Predictions of a model fitted to DFT for possibly hypothetical materials:

MgW2O2(PO4)2 (Fddd) by ML-r2SCAN+U shifted to the HSE06 gap -> ideal solar cell efficiency for a 0.5 μm thick absorber with direct absorption only 18.9 %